Estimates, from a fitted model

Columns: ML-estimated electron affinity [eV]; ML-estimated Young's modulus [GPa]; ML-estimated melting point [K]; ML-estimated static dielectric constant
B₂Se₃ (boron selenide) | 3.5 29.6 762 6.3
CPbH₆NF₃ | 2.5 24.2 462 10
Al₀.₅In₀.₅N | 3.7 222 2085 10
Rb₀.₅Cs₀.₅I | 0.8 15.4 850 5.8
In₄SAs₄Hg | 4.2 63 1116 17
Zr₂BaSe₈ | 4.1 43.0 1293 15
Te₀.₇₉Se₀.₂₁ | 4.6 38.7 660 37
InLi₃As₂ | 3.2 79 1235 15
BeH₄C₄S₄N₆ (P2₁2₁2₁, no. 19) | 3.2 15.9 464 4.3
H₆RhC₂SeBr₃ | 3.8 13.4 435 4.8
Cs₀.₀₅Na₀.₉₅Br | 0.74 26.9 981 6.2
AgSbO2 | 3.2 45.3 944 13
Tl₆SrTe₃HI₁₉ | 3.9 17.1 604 14
K2NaAg3C6S6 | 2.8 25.3 753 7.8
BeAg2SiS4 | 3.3 68 1215 8
CuCdC₄Se₄N₄ | 3.4 17.8 550 5.6
Ca9Ga2O12 | 0.74 175 2302 11
PbKCl₃ (Pm3̄m, no. 221) | 2.8 22.7 719 27
Ca₃H₂CS₆ | 2.5 32.4 986 9
Ca₀.₉₉Sr₀.₀₁Te | 2.9 63 2184 11
Cu₂BaGeO₄ | 3.0 85 1372 11
AlH₅CN₂F₃ | 1.6 43.3 492 4.6
RuS₁.₉₃O₀.₀₄ | 4.5 313 1870 17
Co₂BaRb₂C₈N₈ | 2.0 35.2 778 6.0
Imma CuGeIrS4 | 4.8 117 1274 14
SnInH₆NBr₃ | 3.3 16.1 465 9
Mg₂LuBr₇ | 2.5 24.8 919 6.8
YV3Se6 | 4.6 93 1530 18
CH₆NSnF₃ | 2.4 20.6 398 7.1
FeH₆SeBr₃O₂ | 3.8 21.4 476 5.7
Hg₅Ga₄Se₈S₃ | 4.9 49.9 1048 15
ZnCe₂BaSe₅ | 3.9 70 1669 17